Predictions of a model fitted to DFT for real and hypothetical materials (not first-principles results):

Y2GeAt2 in R-3m, rhombohedral, temperature: 300 by ML-r2SCAN+D4 → direction-averaged phonon thermal conductivity of the isotopically pure crystal at 300 K from the Boltzmann transport equation with r2SCAN 4 W/m-K